Calculated results with some random noise added

* HfO2 (Pca21), Al on Hf's site next to Ti on Hf's site: approximate HSE06 hybrid DFT (-/0) acceptor level above the valence band 1.47 eV
* diamond cubic Si (Fd-3m), substitutional Ga neighboring substitutional Sn: approximate HSE06 hybrid DFT (-/0) acceptor level above the valence band 0.38 eV
* β-N4Si3, Si vacancy neighboring a H interstitial: approximate HSE06 hybrid DFT (remark: the host may rearrange around v_Si–H_i(0); the host may rearrange around v_Si–H_i(-1)) (-/0) acceptor level above the valence band 1.2 eV
* zincite (OZn), Li substitutional on Zn: approximate HSE06 hybrid DFT (remark: a level of Li_Zn(0) may be missing; Li_Zn probably holds its hole too weakly here) (-/0) acceptor level above the valence band -0.23 eV